Estimates for ideal, clean interfaces

* ZnTe(111)B (F-43m) covered by MoP2(111) (Cmc2_1): surrogate r2SCAN+rVV10 (remark: this method failed a lab check: work of separation) work of separation 0.77 J/m²